Estimates for ideal, clean interfaces

ML-predicted r2SCAN+rVV10 run on InSiTe3 (0001)/Ge (111) interface finished: work of separation = 0.7 J/m^2
ML-predicted r2SCAN+rVV10 run on InTaO4 (010)/NbBO4 (110) interface finished: work of separation = 0.5 J/m^2
ML-predicted r2SCAN+rVV10 run on Cmcm YGe3(010) on F-43m ZnTe(100) (remark: this method failed a lab check: work of separation) finished: work of separation = 1.6 J/m^2
ML-predicted r2SCAN+rVV10 run on CaAg (111)/In (101) interface finished: work of separation = 1.5 J/m^2
ML-predicted r2SCAN+rVV10 run on ZnAl2O4 (100)/Sb2Se3 (100) interface finished: work of separation = 0.6 J/m^2
ML-predicted r2SCAN+rVV10 run on Pa-3 PtP2(100) on P4/nmm ThOTe(001) finished: work of separation = 1 J/m^2
ML-predicted r2SCAN+rVV10 run on Pt2B (10-10)/ZrCl2 (0001) interface (remark: this method failed a lab check: work of separation) finished: work of separation = 0.4 J/m^2
ML-predicted r2SCAN+rVV10 run on P63/mmc Ti2AlC(0001) on Pnma YAlO3(110) (remark: this method failed a lab check: work of separation) finished: work of separation = 2.5 J/m^2
ML-predicted r2SCAN+rVV10 run on TiW (100) [bcc (100)]/Au (100) interface finished: work of separation = 4.1 J/m^2
ML-predicted r2SCAN+rVV10 run on PaN (100)/Mo2N (001) interface finished: work of separation = 2.9 J/m^2
ML-predicted r2SCAN+rVV10 run on Cu (110)/Nb5Si3 (101) interface finished: work of separation = 3.3 J/m^2
ML-predicted r2SCAN+rVV10 run on Zr3AlN (001)/NaTlO2 (10-14) interface (remark: this method failed a lab check: work of separation) finished: work of separation = 4.1 J/m^2
ML-predicted r2SCAN+rVV10 run on P213 RuSi(110) on Pnma Ca3AsN(100) finished: work of separation = 2.2 J/m^2
ML-predicted r2SCAN+rVV10 run on Zr2InN (0001)/Ti2InN (0001) interface finished: work of separation = 4 J/m^2
ML-predicted r2SCAN+rVV10 run on MnIr (112)/Mo2N (100) interface finished: work of separation = 3.6 J/m^2
ML-predicted r2SCAN+rVV10 run on IrO2 (110)/K2HgO2 (001) interface (remark: this method failed a lab check: work of separation) finished: work of separation = 0.7 J/m^2
ML-predicted r2SCAN+rVV10 run on SrO (110)/Hf (0001) interface (remark: this method failed a lab check: a work of adhesion's change between two substrates) finished: work of separation = 2.3 J/m^2
ML-predicted r2SCAN+rVV10 run on YCo5 (10-10)/TmMg (100) interface finished: work of separation = 3.8 J/m^2
ML-predicted r2SCAN+rVV10 run on Pm-3m LaAlO3(110) on F-43m ZnS(110) finished: work of separation = 1.4 J/m^2
ML-predicted r2SCAN+rVV10 run on R-3c LaCuO3(01-12) on Fm-3m TiC(100) finished: work of separation = 3.1 J/m^2
ML-predicted r2SCAN+rVV10 run on VFeSb (110)/NaTmS2 (10-14) interface finished: work of separation = 1.1 J/m^2
ML-predicted r2SCAN+rVV10 run on HfS2 (0001)/PbF2 (111) interface finished: work of separation = 0.3 J/m^2
ML-predicted r2SCAN+rVV10 run on Pd4S (001)/Ta2Te3 (20-1) interface finished: work of separation = 1.6 J/m^2
ML-predicted r2SCAN+rVV10 run on tetragonal MoO2 (101)/AgScO2 (0001) interface (remark: this method failed a lab check: work of separation) finished: work of separation = 1.2 J/m^2
ML-predicted r2SCAN+rVV10 run on Im-3m Ta(110) on Fd-3m C(110) (remark: this method failed a lab check: work of separation) finished: work of separation = 6 J/m^2
ML-predicted r2SCAN+rVV10 run on IrSi (011)/AgMg (110) interface (remark: this method has passed no lab check, and failed one on pairs that react) finished: work of separation = 2.5 J/m^2
ML-predicted r2SCAN+rVV10 run on Ni2Si (101)/KSmS2 (0001) interface (remark: this method failed a lab check: work of separation) finished: work of separation = 0.4 J/m^2
ML-predicted r2SCAN+rVV10 run on NbIr3 (110)/δ-NbN (100) interface finished: work of separation = 3.6 J/m^2
ML-predicted r2SCAN+rVV10 run on NbRh3 (100)/ZrB2 (11-20) interface finished: work of separation = 4.8 J/m^2
ML-predicted r2SCAN+rVV10 run on Ge (110)/LaScO3 (100) interface finished: work of separation = 1.4 J/m^2
ML-predicted r2SCAN+rVV10 run on ThRh3 (110)/W5Si3 (110) interface finished: work of separation = 5.1 J/m^2
ML-predicted r2SCAN+rVV10 run on TiH2 (101)/BaCO3 (001) interface (remark: this method failed a lab check: work of separation) finished: work of separation = 0.4 J/m^2